{"formula": "amorphous La67Nb29Y4 oxide", "xc": "ML-r2SCAN+rVV10", "remark": "a learned potential made the glass", "Young's modulus [GPa]": 80}
{"formula": "H5Ru3C6S5F3", "sg": "P321", "xc": "ML-r2SCAN+rVV10", "valence-band hole effective mass [m0]": 5.1}
{"formula": "orthorhombic Nd5CoAg2Te6", "sg": "Imm2, No. 44", "xc": "ML-r2SCAN+rVV10", "G-modulus [GPa]": 28.4}
{"formula": "Sc-doped Al at 900 K", "xc": "ML-r²SCAN", "Gibbs free energy of grain boundary segregation [eV]": -0.36}
{"formula": "orthorhombic CrNiP2", "sg": "Pmc21, No. 26", "case": "(110) surface", "xc": "ML-r2SCAN+D4", "work function [eV]": 5.12}
{"formula": "monoclinic Cs2Zr2BeCl12", "sg": "P2/c, No. 13", "xc": "ML-r2SCAN+rVV10", "valence-band hole effective mass [m0]": 9.1}
{"formula": "ZrMnSb2", "sg": "P-3m1", "xc": "ML-r²SCAN", "unscreened plasma frequency [eV]": 3.71}
{"formula": "monoclinic Pd5Zr4", "sg": "P21/c, No. 14", "case": "(10-1) surface", "xc": "an ML model of the study of adsorption in HSE06+D4 (starting from r2SCAN's structures)", "HSE06+D4 adsorption energy of nitrogen [eV]": -2.17}
{"formula": "rhombohedral Zn7Ni8FeO16", "sg": "R-3m, No. 166", "xc": "ML-r2SCAN+U", "electron effective mass [m0]": 0.31}
{"formula": "Fm-3m SrSe(100) on Fm-3m PbS(100)", "xc": "ML-r2SCAN+rVV10", "remark": "this method failed a lab check", "work of separation per unit area [J m⁻²]": 0.65}
{"formula": "Ti2Zn2Ag2Au5", "sg": "Immm", "xc": "ML-r²SCAN", "estimated energy band gap [eV]": 0.00}
{"formula": "rhombohedral MgAl2Se2S2", "sg": "R-3m, No. 166", "xc": "ML-r2SCAN+rVV10, quasi-harmonic to first order", "αV/3 at 300 K (r2SCAN) [ppm/K]": 8.3}
{"formula": "largely disordered LuV/amorphous ZrO2 stack", "xc": "ML-r²SCAN", "remark": "a learned potential made the glass", "work of separation W_sep without relaxation [J m⁻²]": 4.91}
{"formula": "P-62m Pd2Si(10-10) on Cmcm SnSe(010)", "xc": "ML-r2SCAN+rVV10", "remark": "this method failed a lab check", "work of separation per unit area [J m⁻²]": 1.12}
{"formula": "W15Ge16Fe", "sg": "F-43m", "xc": "ML-PBEsol", "bulk modulus B [GPa]": 199}
{"formula": "amorphous Te56Y25Al19 oxynitride with 50% N", "xc": "ML-r²SCAN", "remark": "a learned potential made the glass", "low-frequency dielectric constant": 18.3}